Rough figures, taken from calculations and perturbed at random

We ran approximate HSE06 on N on O's site next to N on O's site in HfO2 [Pca21] (remark: N_O–N_O(+4) may not be converged) and found that its stabilization energy of the pair in N_O(+2) + N_O(+2) → N_O–N_O(+4) is 2.93 eV.